# Learned estimates of DFT results (not calculations)

We ran ML-r2SCAN on Ni–Si–B glass (82 at.% Ni, 7 at.% Si and 11 at.% B) (remark: a learned potential made the glass) and found that its density (d) is 8.39 g/cm^3.
When an O self-interstitial in triclinic C24H30Cd2N2O10 [P-1, triclinic] is calculated with ML-DD-RSH-CAM (remark: further charges may be stable), the charge-state transition level (+/0) referenced to the VBM is 1.79 eV.
When triclinic YNb2Mo2RhO12 [P-1, triclinic] is calculated with ML-r2SCAN, quasi-harmonic to first order, the r2SCAN-calculated average linear thermal expansivity at T = 300 K is 4.9 ppm/K.
We ran ML-r2SCAN on Zn0.64In0.19Al0.17Ox glass (remark: a learned potential made the glass) and found that its static relative permittivity is 12.4.